{"formula": "Immm LiC(011) on P-62m TaN(10-11)", "xc": "ML-r2SCAN+rVV10", "remark": "this method failed a lab check", "work of separation (WoS) [J m-2]": 1.52}
{"formula": "BiInSn2Te5 (bismuth indium tin telluride)", "sg": "Cmc2_1", "xc": "ML-r2SCAN+rVV10", "effective mass of electrons [m_e]": 0.29}